Formula; Space group; Functional; Result
La7Gd2Si7Ir8Rh; I41md; ML-r2SCAN, quasi-harmonic to first order; mean linear thermal expansion at 300 K by r2SCAN 8.2 10⁻⁶/K
iridium(001) on TiO2-terminated cubic perovskite-structured strontium titanate (001); -; ML-r2SCAN+rVV10 with HSE06 band edges; electron barrier 0.69 eV